Surrogate-model predictions for materials that may not exist.

| Formula | Symmetry | Functional | Remark | Result |
|---|---|---|---|---|
| Fm-3m NaF(100) on Fm-3m SnTe(100), fit 3 | - | ML-r2SCAN+rVV10 with HSE06 band edges | - | valence offset (film less substrate) -4.8 eV |
| bilayer MnVS4 | - | ML-r2SCAN+rVV10 | this method failed a lab check | work of separation 0.35 J/m² |
| a-As5Ge21Sb12Se62 | - | ML-r2SCAN+rVV10 | a learned potential made the glass | Young's modulus 17 GPa |
| InY3N4 | Cmcm | ML-r²SCAN | - | bulk modulus 150 GPa |